orthorhombic NbB(010)/hexagonal CdSe(11-20), coincidence cell 4 was studied in ML-r2SCAN+rVV10, where its shortest nearest-neighbor distance across the interface equals 2.6 Å.